Provenance: each value below was estimated by a machine-learned model emulating the named method, and none was calculated or measured. Some random noise has been added.

ML-HSE06 predicts the interstitial trapping energy for a vacancy with four In on neighbouring lattice sites in diamond cubic Si (Fd-3m) after capturing one Pd atom in an interstitial position (remark: all defects neutral) to be about 1.9 eV.
Using ML-HSE06, we find that the association energy (positive means attraction) for neutral pair from neutral constituents for interstitial Au next to interstitial Au in zinc-blende SiGe (F-43m, an ordered alloy) is 1.1 eV.
Applied to one Mn atom in an interstitial position held at a vacant site bordered by three Sb in substitutional positions in diamond-cubic germanium (remark: all defects neutral), ML-HSE06 gives the interstitial trapping energy as 2.3 eV.
Evaluating the binding energy (positive if they attract) (between neutral defects) for the complex formed by a C interstitial and a Ta interstitial (C_i–Ta_i) in zincblende Si0.5Ge0.5 (F-43m, ordered alloy) with ML-HSE06 gives 1.9 eV.
For one Cr atom in an interstitial position attached to the vacancy-dopant cluster SbV in diamond cubic Si (Fd-3m), the capture energy (drop in energy on adding one neutral interstitial to the neutral cluster) at the ML-HSE06 level of theory is about 2.7 eV.
Modelling the Nb–Sn complex (Nbᵢ–Sn(Si)) in zinc-blende Si₀.₅Ge₀.₅ (F-43m, ordered arrangement of the alloy atoms) with ML-HSE06, one finds that the E_bind (energy released on pairing) for neutral pair from neutral constituents is about 0.05 eV.
Modelling Sb on the Si site adjacent to N on the Ge site in zinc-blende SiGe (F$\bar{4}$3m, ordered alloy) with ML-HSE06, one finds that the binding energy (positive if they attract) (between neutral defects) is about 1.66 eV.
